Values estimated by a neural network for possibly hypothetical materials

Calculations on Ca₂Pt₃Ga₉ [Cmcm] with ML-r2SCAN meta-GGA yield a universal anisotropy index (5G_V/G_R + K_V/K_R − 6) of 0.07.